Machine-learning estimates, not calculations

BaTe(100) (Fm-3m)/InTaO4(010) (P2/c) interface; ML-r2SCAN+rVV10; work of separation: 1.34 J/m^2
Zr5Si3(10-10) (P63/mcm)/BaAu2P4(001) (Fddd) interface; ML-r2SCAN+rVV10 (remark: this method failed a lab check: work of separation); work of separation: 3.07 J/m^2
ZrTe(10-10) (P-6m2)/Cu2ZnSnS4(001) (I-4) interface; ML-r2SCAN+rVV10 (remark: this method failed a lab check: work of separation); work of separation: 0.63 J/m^2
Pm-3m LaPd3(100) on I-42d CuAlTe2(110); ML-r2SCAN+rVV10 (remark: this method failed a lab check: work of separation); work of separation: 1.89 J/m^2
Ba2Nb5O9(001) (P4/mmm)/Ag(100) (Fm-3m) interface; ML-r2SCAN+rVV10; work of separation: 1.2 J/m^2
CaMg2Sb2(0001) (P-3m1)/TlInS2(0001) (P63/mmc) interface; ML-r2SCAN+rVV10; work of separation: 0.31 J/m^2
LaRu2(111) (Fd-3m)/AlN(0001)B (P63mc) interface; ML-r2SCAN+rVV10 (remark: this method failed a lab check: work of separation); work of separation: 2.97 J/m^2
Hf5Si3(10-11) (P63/mcm)/Pm(0001) (P63/mmc) interface; ML-r2SCAN+rVV10; work of separation: 2.65 J/m^2
Mo2C(101) (Pbcn)/Nb3Se4(11-20) (P63/m) interface; ML-r2SCAN+rVV10; work of separation: 2.16 J/m^2
Ti2GaC(0001) (P63/mmc)/BaF2(111) (Fm-3m) interface; ML-r2SCAN+rVV10 (remark: this method failed a lab check: work of separation); work of separation: 0.97 J/m^2
YbSi2(10-11) (P6/mmm)/LaZn(100) (Pm-3m) interface; ML-r2SCAN+rVV10; work of separation: 2.04 J/m^2
Fm-3m Cu(111) on R-3m B13C2(0001); ML-r2SCAN+rVV10; work of separation: 3.24 J/m^2